Formula, Theory, Grain boundary segregation free energy [eV]
Pb solute in Ti at 400 K, ML-r2SCAN, -0.36
Br in Cu at 800 K, ML-r2SCAN, -1.10